β′-NbRu(111)/orthorhombic Ca₂Ge(100), coincidence cell 3 / ML-r2SCAN+rVV10 (remark: this method failed a lab check) / work of separation W_sep: 2.5 J m⁻²
P-6m2 WN(10-10) on P63/mmc WSe2(0001) / ML-r2SCAN+rVV10 (remark: this method failed a lab check) / work of separation W_sep: 0.4 J m⁻²
tetragonal Si₃Ge(110) [diamond structure (100)]/tetragonal ZnGa₂Se₄(100) / ML-r2SCAN+rVV10 (remark: this method failed a lab check) / work of separation W_sep: 1.1 J m⁻²
4H SiC(0001)A/cubic BaSnO₃(110), coincidence cell 3 / ML-r2SCAN+rVV10 (remark: this method failed a lab check) / work of separation W_sep: 3.4 J m⁻²
Pmmn Cu3Sn(001) on P-421c Pd4S(001) / ML-r2SCAN+rVV10 (remark: this method failed a lab check) / work of separation W_sep: 3.2 J m⁻²
trigonal Sb₂Te(0001)/tetragonal Ti₅Te₄(110) / ML-r2SCAN+rVV10 (remark: this method failed a lab check) / work of separation W_sep: 0.5 J m⁻²
trigonal TiTe₂(0001)/D88 Ti₅Si₃(10-10) / ML-r2SCAN+rVV10 (remark: this method failed a lab check) / work of separation W_sep: 1.9 J m⁻²
fcc Co(111)/tetragonal AlGaAs₂(001) [zincblende (100)] / ML-r2SCAN+rVV10 (remark: this method failed a lab check) / work of separation W_sep: 1.9 J m⁻²
cubic BaTe(100)/cubic RbF(100), coincidence cell 2 / ML-r2SCAN+rVV10 (remark: this method failed a lab check) / work of separation W_sep: 0.3 J m⁻²
cubic MgS(100)/trigonal BaZnO₂(01-12) / ML-r2SCAN+rVV10 (remark: this method failed a lab check) / work of separation W_sep: 1.1 J m⁻²
P63/mmc CuScO2(10-10) on Pa-3 MgSe2(100) / ML-r2SCAN+rVV10 (remark: this method failed a lab check) / work of separation W_sep: 0.7 J m⁻²
rhombohedral RbSmO₂(0001)/trigonal SnS₂(0001), coincidence cell 2 / ML-r2SCAN+rVV10 (remark: this method failed a lab check) / work of separation W_sep: 0.4 J m⁻²
P63/mmc Ta2AlC(0001) on P42/mnm RuO2(100) / ML-r2SCAN+rVV10 (remark: this method failed a lab check) / work of separation W_sep: 5.9 J m⁻²
P6/mmm LaCu2(10-11) on P-3m1 Mg3Sb2(0001), fit 2 / ML-r2SCAN+rVV10 (remark: this method failed a lab check) / work of separation W_sep: 1.5 J m⁻²
Cmcm NiB(110) on P212121 Ag2GeO3(001) / ML-r2SCAN+rVV10 (remark: this method failed a lab check) / work of separation W_sep: 2.4 J m⁻²
hexagonal Ta₅N₆(0001)/cubic RbGeI₃(100), coincidence cell 3 / ML-r2SCAN+rVV10 (remark: this method failed a lab check) / work of separation W_sep: 1.6 J m⁻²
R-3c Ni3C(01-12) on Pbca PdS2(001) / ML-r2SCAN+rVV10 (remark: this method failed a lab check) / work of separation W_sep: 2.3 J m⁻²
hexagonal BaAgP(0001)/cubic Si(111), coincidence cell 2 / ML-r2SCAN+rVV10 (remark: this method failed a lab check) / work of separation W_sep: 1.1 J m⁻²
rhombohedral Bi₄Se₃(0001)/orthorhombic Mo₂C(010) / ML-r2SCAN+rVV10 (remark: this method failed a lab check) / work of separation W_sep: 2.2 J m⁻²
zinc-blende ZnTe(110)/NaCl-type TbTe(100) / ML-r2SCAN+rVV10 (remark: this method failed a lab check) / work of separation W_sep: 0.7 J m⁻²
Fm-3m TbAs(100) on F-43m InAs(110) / ML-r2SCAN+rVV10 (remark: this method failed a lab check) / work of separation W_sep: 0.7 J m⁻²
cubic SrS(100)/cubic InP(110) / ML-r2SCAN+rVV10 (remark: this method failed a lab check) / work of separation W_sep: 0.4 J m⁻²
pyrochlore La₂Zr₂O₇(110)/cubic GaAs(100), coincidence cell 2 / ML-r2SCAN+rVV10 (remark: this method failed a lab check) / work of separation W_sep: 0.8 J m⁻²
cubic ZnSe(110)/cubic V₃Si(110) / ML-r2SCAN+rVV10 (remark: this method failed a lab check) / work of separation W_sep: 2.8 J m⁻²